Rough figures, taken from calculations and perturbed at random

Crystal; Space group; System; Theory; Remark; Result
SiGe, ordered as zinc blende (the real alloy is random); -; nearest-neighbor pair of Sb replacing a Si atom and substitutional P on the Ge sublattice; approximate HSE06; P_Ge–Sb_Si(+2) can rearrange into a lower defect; binding energy (positive if they attract) (Fermi level at mid-gap) -0.67 eV
monoclinic HfO2; -; complex of scandium in place of one hafnium atom and a W_Hf substitution; approximate HSE06; -; fixed-charge binding energy (q = 0) 0.05 eV
zinc-blende GaAs; F-43m; Te on the As site beside Si replacing a Ga atom; approximate HSE06; -; binding energy (positive if they attract) (Si_Ga(+1) + Te_As(+1) → Si_Ga–Te_As(+2)) -0.42 eV
4H-SiC; -; Mg on Si's site next to Ti on Si's site; approximate HSE06; -; binding energy (positive if they attract) (Mg_Si(-2) + Ti_Si(0) → Mg_Si–Ti_Si(-2)) 0.44 eV
wurtzite GaN; P63mc; P_N-V_N pair; approximate HSE06; -; neutral binding energy 0.57 eV
C; Fd-3m; Mg on C's site next to Mg on C's site; approximate HSE06; "Mg_C–Mg_C(+2) is lower with its parts further apart; Mg_C–Mg_C(+2) may not be converged; a lower state of Mg_C–Mg_C(+2) may be missing"; complex binding energy for total charge +2 2.84 eV
cubic Y2O3; Ia-3; first-neighbour pair formed by a vacant O site and Hf at a site normally held by Y; approximate HSE06; -; stabilization energy of the pair in Hf_Y(+1) + v_O(+2) → Hf_Y–v_O(+3) -0.47 eV
baddeleyite (ZrO2); -; N on O's site next to Sr on Zr's site; approximate HSE06; "N_O–Sr_Zr(+5) may not be converged; the host may rearrange around Sr_Zr(0)"; binding energy of the pair in charge state +5 0.91 eV